OK so orthorhombic Cu$_{2}$P$_{8}$Br$_{2}$O$_{3}$ (Pbcm) has an ML-estimated forbidden gap of 1.50 electronvolts.
At room temperature the ML-estimated dielectric constant ε_∞ of tetragonal Bi$_{0.1}$Y$_{0.9}$AsO$_{4}$ (I4$_{1}$/amd) is approximately 3.3.
The ML-estimated band gap of KEuGe$_{0.95}$Sn$_{0.05}$Se$_{4}$ takes the value 1.4 eV.
The room-temperature ML-estimated direct band gap of HgBi2Se4 comes to 1.17 electron-volts.
Assume the ML-estimated melting point of OsRhCl7 is 649 kelvin.
Slide 4: Be$_{5}$Si$_{3}$ at a glance
ML-estimated nanoindentation hardness: 543 HV
Panel (b): AlCr2N, room-temperature ML-estimated longitudinal sound velocity 7.3 km·s⁻¹.
The standard ML-estimated band gap of K$_{2}$TaIn$_{3}$Ru$_{4}$O$_{16}$ is 0.97 eV.